# Predictions of a model fitted to DFT for possibly hypothetical materials

| formula | method | remark | density [g/cm³] |
|---|---|---|---|
| SiCaOx glass (Si:Ca = 74:26) | ML-r2SCAN+rVV10 | a learned potential made the glass | 2.52 |
| TiGaWSiOx glass (Ti:Ga:W:Si = 38:28:20:14) | ML-r2SCAN+rVV10 | a learned potential made the glass | 4.44 |
| GaZnWOx glass (Ga:Zn:W = 60:29:11) | ML-r2SCAN+rVV10 | a learned potential made the glass | 5.54 |
| amorphous Fe34Si25Zn22In19 oxide | ML-r2SCAN+rVV10 | a learned potential made the glass | 4.79 |
| In–Ge–S glass (32 at.% In, 37 at.% Ge and 31 at.% S) | ML-r2SCAN+rVV10 | a learned potential made the glass | 5.09 |
| Nb–Fe–B glass (66 at.% Nb, 25 at.% Fe and 9 at.% B) | ML-r²SCAN | a learned potential made the glass | 8.07 |
| amorphous Sn61K27In12 oxide | ML-r2SCAN+rVV10 | a learned potential made the glass | 5.61 |
| Ge–Si–Se glass (59 at.% Ge, 23 at.% Si and 18 at.% Se) | ML-r2SCAN+rVV10 | a learned potential made the glass | 4.56 |